Machine-learning estimates, not calculations

* InGaZnO4 [P2/m], complex of the As-on-O substitution and Sc on the In sublattice at nearest-neighbour separation, an ordered alloy: estimated HSE06 (remark: shallow levels aren't counted) ε(+1/0) above the valence band maximum 1.9 eV
* hexagonal La2O3 [P-3m1], Zn occupying one La site immediately neighbouring the N interstitial: ML-HSE06 (remark: shallow levels aren't counted) +4/+2 ionization level above the VBM 1.03 eV
* monoclinic ZrO2 [P21/c], Ge_Zr-Co_i complex: surrogate HSE06 (remark: shallow levels aren't counted) +2/+1 level, VBM-referenced 2.67 eV
* β-Ga2O3, nearest-neighbour pair of substitutional Se on the O site and C substituting for O: ML-HSE06 (remark: shallow levels aren't counted) +6/+4 level relative to the VBM 0.94 eV
* θ-Al2O3, first-neighbour pair formed by a single Be interstitial and substitutional Te on the O site: ML-predicted HSE06 (remark: shallow levels aren't counted) thermodynamic +2/0 level above the valence band 4.87 eV
* h-BN [P63/mmc], substitutional barium on the boron sublattice paired with bromine substituting for nitrogen: surrogate HSE06 (remark: shallow levels aren't counted) ε(+2/+1) referenced to the valence band edge 0.62 eV
* monoclinic HfO2, lanthanum replacing a hafnium atom beside beryllium in place of one hafnium atom: ML-HSE06 (remark: shallow levels aren't counted) ε(+2/+1) − E_V 0.16 eV
* rock-salt MgO, interstitial Cu immediately neighbouring Re on the Mg sublattice: estimated HSE06 (remark: shallow levels aren't counted) ε(+4/+3) above the valence band maximum 1.74 eV
* 4H-SiC, complex of phosphorus at a carbon site and a vacant carbon site: ML-estimated HSE06 (remark: shallow levels aren't counted) 0/-1 charge-state transition energy above the VBM 2.23 eV
* zircon-type ZrSiO4, Zn on the Si site beside La substituting for Zr: ML-estimated HSE06 (remark: shallow levels aren't counted) transition level above valence band (0/-1) 0.83 eV
* wurtzite GaN [P63mc], C-on-N substitution in the first coordination shell of one Fe atom in an interstitial position: estimated HSE06 (remark: shallow levels aren't counted) transition level for +1/0 relative to the VBM 1.86 eV
* zinc-blende GaAs, Ga vacancy and Se on the As sublattice side by side: surrogate HSE06 (remark: shallow levels aren't counted) 0/-1 ionization level above the VBM 0.23 eV
* quartz-type GeO2, nearest-neighbor pair of phosphorus substituting for germanium and a Cd_Ge substitution: surrogate HSE06 (remark: shallow levels aren't counted) transition level above valence band (0/-1) 1.99 eV
* low quartz (SiO2), Zn replacing a Si atom beside S in place of one O atom: ML-estimated HSE06 (remark: shallow levels aren't counted) ε(0/-1) − E_V 3.44 eV
* wurtzite AlN, Al on N's site next to Hf on Al's site: ML-HSE06 (remark: shallow levels aren't counted) +3/+2 ionization level above the VBM 2.2 eV
* rhombohedral LaAlO3, C on La's site next to Sc on La's site: ML-HSE06 (remark: shallow levels aren't counted) -3/-4 level, VBM-referenced 4.97 eV
* bulk 2H-WSe2, Cu_i defect and substitutional S on the Se site side by side: ML-predicted HSE06 (remark: shallow levels aren't counted) transition level above valence band (+1/0) 1.31 eV
* anatase TiO2 [I41/amd], vacancy on the Ti site paired with a Fe interstitial: ML-predicted HSE06 (remark: shallow levels aren't counted) transition level above valence band (+2/-1) 1.61 eV
* cubic Sc2O3 [Ia-3], single Si atom replacing Sc directly beside the Zn-on-Sc substitution: ML-HSE06 (remark: shallow levels aren't counted) energy of the -2/-4 transition above the valence band top 5.69 eV
* β-Si3N4, nearest-neighbor pair of a Zn atom occupying a Si site and substitutional Hf on the Si sublattice: ML-estimated HSE06 (remark: shallow levels aren't counted) transition level above valence band (-1/-2) 1.55 eV
* Hf0.5Zr0.5O2 in hafnia's polar orthorhombic form, with Hf and Zr in alternate (001) planes, W on Hf's site next to a vacancy of O: surrogate HSE06 (remark: shallow levels aren't counted) (0/-1) level measured from the valence band maximum 4.44 eV
* zinc-blende CdTe [F-43m], La occupying one Cd site with the Cd vacancy as its nearest neighbour: ML-estimated HSE06 (remark: shallow levels aren't counted) (+1/-1) level measured from the valence band maximum 0.36 eV
* antiferrodistortive SrTiO3, Fe on Ti's site next to Zn on Sr's site: ML-estimated HSE06 (remark: shallow levels aren't counted) +3/+2 thermodynamic level (from VBM) 0.4 eV
* hafnon, HfSiO4, Lu atom occupying a Hf site next to an O vacancy: ML-estimated HSE06 (remark: shallow levels aren't counted) location of ε(+1/-1) above the valence band edge 3.76 eV